A fitted model's guesses for materials that may not exist (not calculations).

Formula & Method & Remark & Result \\
\hline
hexagonal MoS$_{2}$ (0001)/antiperovskite K$_{3}$OI (100) heterointerface & ML-r2SCAN+rVV10 with HSE06 band edges & - & valence band lineup (MoS$_{2}$ measured from K$_{3}$OI) -0.47 eV \\
P63/mmc GaSe(0001) on Fm-3m TbN(100) & ML-r2SCAN+rVV10 with HSE06 band edges & 4f levels left out & valence band lineup (GaSe measured from TbN) -1.28 eV \\
monoclinic As$_{2}$S$_{3}$ (010)/PuBr3-type DyCl$_{3}$ (010) heterointerface & ML-r2SCAN+rVV10 with HSE06 band edges & 4f levels left out & valence band lineup (As$_{2}$S$_{3}$ measured from DyCl$_{3}$) 2.24 eV \\
trigonal CaMg$_{2}$As$_{2}$ (0001)/rhombohedral Bi$_{2}$Te$_{2}$Se (0001) heterointerface, lattice match 2 & ML-r2SCAN+rVV10 with HSE06 band edges & - & valence band lineup (CaMg$_{2}$As$_{2}$ measured from Bi$_{2}$Te$_{2}$Se) 1.03 eV \\
rhombohedral RbHoS$_{2}$ (0001)/double perovskite Ca$_{3}$WO$_{6}$ (001) heterointerface, lattice match 3 & ML-r2SCAN+rVV10 with HSE06 band edges & 4f levels left out & valence band lineup (RbHoS$_{2}$ measured from Ca$_{3}$WO$_{6}$) 2.95 eV \\
tetragonal AgInS$_{2}$ (101)/cubic KBr (100) heterointerface, lattice match 2 & ML-r2SCAN+rVV10 with HSE06 band edges & - & valence band lineup (AgInS$_{2}$ measured from KBr) 1.50 eV \\
cubic CaS (100)/orthorhombic K$_{2}$S$_{3}$ (110) heterointerface & ML-r2SCAN+rVV10 with HSE06 band edges & - & valence band lineup (CaS measured from K$_{2}$S$_{3}$) -0.50 eV \\
sodalite-type Ca$_{4}$Al$_{6}$O$_{13}$ (100)/orthorhombic Ta$_{3}$N$_{5}$ (001) heterointerface & ML-r2SCAN+rVV10 with HSE06 band edges & - & valence band lineup (Ca$_{4}$Al$_{6}$O$_{13}$ measured from Ta$_{3}$N$_{5}$) -2.17 eV \\